an ML model of the study of adsorption in HSE06 (starting from r²SCAN's structures) predicts that the (110) surface of MgGeAs2 [I-42d] has an E_ads(H) from HSE06 of 0.08 eV. ML-RPBE gives a (1 0 0)-oriented Bi4Pd4Zr3 surface [P-43m, No. 215] a RPBE-calculated nitrogen adsorption energy ΔE_N* of -0.23 eV.